Estimates for ideal, clean interfaces

## AlInAs2(100) [zincblende (110)] on Ca3PN(110)
ML-predicted r2SCAN+rVV10 results
work of separation: 0.92 J m⁻²